1. CsAsF₆ (caesium hexafluoroarsenate) in R3̄, #148: ML-r2SCAN+rVV10 net spin moment 0.00 μ_B/atom
2. K₄AgTc₃O₈ in R3̄m, #166: ML-r2SCAN+U net spin moment 0.00 μ_B/atom
3. Sr4Cr3Pd3Pb2O18 in P21: ML-r2SCAN+rVV10 net spin moment 0.00 μ_B/atom
4. YMg2Au8 in C2/m: ML-r2SCAN net spin moment 0.00 μ_B/atom
5. Zr2Fe2SnTe in P3m1: ML-r2SCAN+rVV10 net spin moment 0.00 μ_B/atom
6. GaIn₃ in I4̄2d, #122: ML-r2SCAN+rVV10 net spin moment 0.00 μ_B/atom
7. Sr₂K₄Ag₂O₅ in P4₂/mnm, #136: ML-r2SCAN+rVV10 net spin moment 0.00 μ_B/atom
8. Rh₆Fe₁₆Si₇ in Fm3̄m, #225: ML-r2SCAN net spin moment 1.48 μ_B/atom